Task: estimate the ML-r2SCAN with HSE06 band edges result for a Pt-on-Sc antisite in PbSc₂PtO₅ (P4/mbm, No. 127) (remark: further charges may be stable).
Answer: (0/-) charge transition level above the VBM 0.63 eV

Task: estimate the ML-r2SCAN+rVV10 with HSE06 band edges result for Mn incorporated on the Sb sublattice in La₃SbS₆ (Cmc2₁, No. 36) (remark: further charges may be stable).
Answer: (0/-) charge transition level above the VBM 0.87 eV

Task: estimate the ML-hybrid DFT (HSE06) result for a vacant Mg site in ZnMgSi₂N₄ (I-4, No. 82) (remark: further charges may be stable).
Answer: (0/-) charge transition level above the VBM 1.27 eV

Task: estimate the ML-r2SCAN with HSE06 band edges result for C incorporated on the O sublattice in sodium metaphosphate (P-1, No. 2) (remark: further charges may be stable).
Answer: (0/-) charge transition level above the VBM 3.69 eV

Task: estimate the ML-hybrid DFT (HSE06) result for Mg incorporated on the Sr sublattice in strontium orthophosphate (R-3m, No. 166) (remark: further charges may be stable).
Answer: (0/-) charge transition level above the VBM 6.20 eV

Q: What does ML-r2SCAN+rVV10 with HSE06 band edges give for N incorporated on the S sublattice in MgBe₄S₅ (R3m, No. 160) (remark: further charges may be stable)?
A: The (0/-) charge transition level above the VBM is 0.57 eV.

Q: What does ML-DD-RSH-CAM give for Mg on Hg's site in HgSn4Br8 (C2/m) (remark: further charges may be stable)?
A: The (0/-) charge transition level above the VBM is 2.61 eV.

Task: estimate the ML-DD-RSH-CAM result for K incorporated on the Ba sublattice in Ba₂CaTeO₆ (Fm-3m, No. 225) (remark: further charges may be stable).
Answer: (0/-) charge transition level above the VBM 1.62 eV

Q: What does ML-DD-RSH-CAM give for W on Ta's site in Ag3TaS4 (P-43m) (remark: further charges may be stable)?
A: The (0/-) charge transition level above the VBM is 2.83 eV.

Task: estimate the ML-r2SCAN+rVV10 with HSE06 band edges result for a Te-on-Mg antisite in CdMgTe₂ (R3m, No. 160) (remark: further charges may be stable).
Answer: (0/-) charge transition level above the VBM 1.59 eV

Q: What does ML-DD-RSH-CAM give for N incorporated on the O sublattice in Ba₂ZrTiO₆ (Fm-3m, No. 225) (remark: further charges may be stable)?
A: The (0/-) charge transition level above the VBM is 2.36 eV.

Task: estimate the ML-r2SCAN with HSE06 band edges result for Li incorporated on the Mg sublattice in Mg₃ZnO₄ (P-43m, No. 215) (remark: further charges may be stable).
Answer: (0/-) charge transition level above the VBM 1.75 eV

Q: What does ML-hybrid DFT (HSE06) give for B incorporated on the Si sublattice in silicon nitride (P31c, No. 159) (remark: further charges may be stable)?
A: The (0/-) charge transition level above the VBM is 0.88 eV.

Q: What does ML-hybrid DFT (HSE06) give for F incorporated on the O sublattice in Gd₂Y₃Ta₃O₁₅ (P-1, No. 2) (remark: further charges may be stable)?
A: The (0/-) charge transition level above the VBM is 5.00 eV.

Task: estimate the ML-r2SCAN+rVV10 with HSE06 band edges result for Mg incorporated on the Sc sublattice in YScSe₃ (C2/m, No. 12) (remark: further charges may be stable).
Answer: (0/-) charge transition level above the VBM 0.00 eV

Q: What does ML-hybrid DFT (HSE06) give for N on O's site in Ba5La10Pd2Pt3O30 (C2221) (remark: further charges may be stable)?
A: The (0/-) charge transition level above the VBM is 1.56 eV.